Output of a DFT surrogate for materials that may not exist (not simulated directly):

[ML-r2SCAN] CsNaGa2S2Br4 (P1), (1-10) surface: specific surface energy = 0.2 J/m²
[ML-r2SCAN] tetragonal CsThIr4Si4 (P4/mmm), (001) surface plane: specific surface energy = 0.3 J/m²